# Estimates from a network trained on simulations for possibly hypothetical materials (not calculations)

a-Ag0.29Al0.08Sb0.13Te0.5 / ML-r2SCAN (remark: a learned potential made the glass) / zero-frequency dielectric constant: 25.9
a-Ge0.07Te0.47Se0.46 / ML-r2SCAN (remark: a learned potential made the glass) / zero-frequency dielectric constant: 21.8